A fitted model's guesses for real and hypothetical materials.

Formula	Functional	Remark	Result
amorphous Sb51Mg49 oxide	ML-HSE06	a learned potential made the glass	predicted bandgap energy with band tails included 3.91 eV
amorphous La47Se41Mg12 oxide	ML-r2SCAN	a learned potential made the glass	predicted bandgap energy with band tails included 3.54 eV
amorphous S86La14 oxide	ML-r2SCAN	a learned potential made the glass	predicted bandgap energy with band tails included 4.07 eV
amorphous Si62Al34Yb4 oxynitride with 40% N	ML-r2SCAN	a learned potential made the glass	predicted bandgap energy with band tails included 3.28 eV
amorphous Si₀.₇₄Ta₀.₂₁Ti₀.₀₅O₁.₂₆N₀.₅₆	ML-HSE06	a learned potential made the glass	predicted bandgap energy with band tails included 3.25 eV
amorphous Ta54Si34Sc12 oxynitride with 30% N	ML-r2SCAN	a learned potential made the glass	predicted bandgap energy with band tails included 2.63 eV
amorphous Te₅₄Ge₂₃Se₁₅Si₈	ML-HSE06	a learned potential made the glass	predicted Eg (without band tails) 1.46 eV
amorphous Se₅₈Ge₂₃Si₁₉	ML-r2SCAN+D3	a learned potential made the glass	predicted Eg (without band tails) 1.89 eV